Estimated by a model fitted to DFT

P63mc ZnS(10-10) [4H polytype] on Pbcn MgTe2O5(010) by ML-predicted r²SCAN+rVV10 -> separation work 0.67 J/m^2
zirconium monotelluride (11-20)/sodium fluoride (100) junction by ML-predicted r²SCAN+rVV10 (remark: this method failed a lab check: work of separation) -> separation work 0.37 J/m^2
Pm-3m NbIr3(100) on Pm-3n Mo3Ge(100) by ML-predicted r²SCAN+rVV10 -> separation work 4.75 J/m^2
Pnma SrRuO3(010) on Fm-3m Ac(100) by ML-predicted r²SCAN+rVV10 -> separation work 4.99 J/m^2
film of iridium (001) on tungsten disilicide (101) (molybdenum disilicide structure) by ML-predicted r²SCAN+rVV10 (remark: this method has passed no lab check, and failed one on pairs that react) -> ideal work of separation (W_sep) 5.07 J/m^2
lutetium (10-10)/molybdenum disilicide (101) junction by ML-predicted r²SCAN+rVV10 -> separation work 3.53 J/m^2
YGa2 (0001)/tetragonal barium titanate (110) junction by ML-predicted r²SCAN+rVV10 (remark: this method failed a lab check: work of separation) -> separation work 2.05 J/m^2
zirconium monotelluride (10-10)/YPt3 (110) junction by ML-predicted r²SCAN+rVV10 -> separation work 1.95 J/m^2
Pmmn Cu3Al(021) on P4/mmm TaRu(110) by ML-predicted r²SCAN+rVV10 -> separation work 3.98 J/m^2
Fe(110) on MoN(10−10) (δ-MoN structure) by ML-predicted r²SCAN+rVV10 (remark: this method has passed no lab check, and failed one on pairs that react) -> ideal work of separation (W_sep) 3.49 J/m^2
SrMg2Bi2 (0001)/PZT 50/50 (110) [perovskite (100)] junction by ML-predicted r²SCAN+rVV10 -> separation work 1.25 J/m^2
RbSmSe2 (10-11)/RbLuSe2 (10-11) junction by ML-predicted r²SCAN+rVV10 -> separation work 0.62 J/m^2
scandium phosphate (110)/strontium oxide (100) junction by ML-predicted r²SCAN+rVV10 -> separation work 0.46 J/m^2
NdMg2 (111)/beryllium carbide (111) junction by ML-predicted r²SCAN+rVV10 (remark: this method failed a lab check: work of separation) -> separation work 1.28 J/m^2
TiW (110) [bcc (110)]/Zr5Ge3 (10-10) junction by ML-predicted r²SCAN+rVV10 -> separation work 4.38 J/m^2
indium (001)/zinc thioaluminate (100) junction by ML-predicted r²SCAN+rVV10 (remark: this method failed a lab check: work of separation) -> separation work 0.34 J/m^2
tungsten disulfide (0001)/RbSmS2 (0001) junction by ML-predicted r²SCAN+rVV10 -> separation work 0.21 J/m^2
barium calcium tungstate (101)/calcium iodide (0001) junction by ML-predicted r²SCAN+rVV10 -> separation work 0.3 J/m^2
film of lithium (110) on Hf-terminated strontium hafnate (010) (orthorhombic perovskite structure) by ML-predicted r²SCAN+rVV10 (remark: this method failed a lab check: a work of adhesion's change between two substrates) -> ideal work of separation (W_sep) 1.14 J/m^2
zirconium (0001)/lanthanum fluoride selenide (0001) junction by ML-predicted r²SCAN+rVV10 (remark: this method failed a lab check: work of separation) -> separation work 1.2 J/m^2
rock-salt niobium nitride (100)/YCo5 (11-21) junction by ML-predicted r²SCAN+rVV10 -> separation work 3.08 J/m^2
Pm-3m SmRh(110) on Cmcm NbB(010) by ML-predicted r²SCAN+rVV10 -> separation work 3.57 J/m^2
AlGaN2 (010) [wurtzite (10-10)]/Li2PdO2 (011) junction by ML-predicted r²SCAN+rVV10 -> separation work 1.93 J/m^2
I4/mmm WSi2(001) on Pm-3m ThRh3(100) by ML-predicted r²SCAN+rVV10 -> separation work 5.61 J/m^2